# Machine-learning estimates for real and hypothetical materials (not simulated directly)

Ac3Si2IrSe3S3 (No. 167) by ML-r2SCAN → C12 47 GPa